Machine-learning estimates for known or invented materials.

formula; symmetry; theory; workfunction [eV]
Zr5InGe3 (10-10); No. 193; ML-r2SCAN; 4.28